Estimates for ideal, clean interfaces

Within estimated r²SCAN+rVV10, Pnma Ru₂Si(001) grown on I4₁md TaAs(101) is found to have a work of separation W_sep of 3.87 J m⁻².
Within estimated r²SCAN+rVV10, I4̄ Zr₃Te(100) grown on P4₂/n Hf₃Ge(100) is found to have a work of separation W_sep of 3.46 J m⁻².
Pt(001) on MgTiO3(0001) (ilmenite structure) was studied in estimated r²SCAN+rVV10 (remark: this method failed a lab check: a work of adhesion's change between two substrates), where its work of separation W_sep equals 1.05 J m⁻².
Within estimated r²SCAN+rVV10, Pnnm RuSb₂(110) grown on R3̄m RbTbSe₂(101̄4) is found to have a work of separation W_sep of 0.43 J m⁻².